Surrogate-model predictions

Crystal  Method  Ideal work of separation [J m⁻²]
NdPdBi (110) deposited on Ge (110)  ML-predicted r²SCAN+rVV10  1.7